Machine-learning estimates for real and hypothetical materials

When Gd7Ta7TeS7O24 (P4/nmm, tetragonal) is calculated with ML-r2SCAN+rVV10, the ΔEf is -2.9 eV per atom.

We ran ML-LDA on RbBaZrTaO6 (Cmcm, orthorhombic) and found that its ΔEf is -3.3 eV per atom.

When KNaLa2C4O12 (P2_12_12, orthorhombic) is calculated with ML-r2SCAN, the ΔEf is -2.3 eV per atom.

We ran ML-r2SCAN+rVV10 on NpHBrCl (Cmmm, orthorhombic) and found that its ΔEf is -1.7 eV per atom.

When Ga6S2F (C2/m) is calculated with ML-r2SCAN, the ΔEf is -0.6 eV per atom.

We ran ML-r2SCAN on Ni18SiSb17 (P-62m, hexagonal) and found that its ΔEf is -0.2 eV per atom.

We ran ML-r2SCAN on LaPd4CuSb2 (R-3m, rhombohedral) and found that its ΔEf is -0.6 eV per atom.

We ran ML-r2SCAN+U on Mn7HfO12 (Pa-3, cubic) and found that its ΔEf is -2.3 eV per atom.

We ran ML-r2SCAN on Al3Zn10Ag9Pt37Au6 (P4/mmm) and found that its ΔEf is -0.3 eV per atom.

When CuPdLa3 (P2_1/m, monoclinic) is calculated with ML-r2SCAN+rVV10, the ΔEf is -0.4 eV per atom.

We ran ML-r2SCAN+rVV10 on La6Si3Sn9Te11 (P6_3/mmc, hexagonal) and found that its ΔEf is -0.9 eV per atom.

When Li14Si14Ge2N4O (P2_1, monoclinic) is calculated with ML-r2SCAN+rVV10, the ΔEf is -0.6 eV per atom.

When arsenic dioxide (Pnma, orthorhombic) is calculated with ML-HSE06, the ΔEf is -1.1 eV per atom.

When Sr7Mn5Co3O21 (R-3m, rhombohedral) is calculated with ML-r2SCAN+U, the ΔEf is -2.4 eV per atom.

When Cs2Cu4TaVS8 (P-42m, tetragonal) is calculated with ML-HSE06, the ΔEf is -1.0 eV per atom.

We ran ML-r2SCAN on BaIn3BS7 (P1, triclinic) and found that its ΔEf is -1.0 eV per atom.

When Ti35N36 (P-31m, trigonal) is calculated with ML-r2SCAN, the ΔEf is -1.9 eV per atom.

When UZrN2 (Fd-3m, cubic) is calculated with ML-r2SCAN, the ΔEf is -1.7 eV per atom.

When RbFrNaBP2 (P3m1, trigonal) is calculated with ML-r2SCAN+rVV10, the ΔEf is -0.5 eV per atom.

When CrSi3H4Ir3O11 (Amm2) is calculated with ML-r2SCAN+rVV10, the ΔEf is -1.7 eV per atom.

When NaTlOsF6 (P312, trigonal) is calculated with ML-r2SCAN, the ΔEf is -2.2 eV per atom.

We ran ML-r2SCAN on In4Se3S (R3m, rhombohedral) and found that its ΔEf is -0.7 eV per atom.

We ran ML-HSE06 on Ca6HfSe8 (Fm-3m, cubic) and found that its ΔEf is -2.1 eV per atom.

We ran ML-r2SCAN+rVV10 on LiS3 (P-1, triclinic) and found that its ΔEf is -0.5 eV per atom.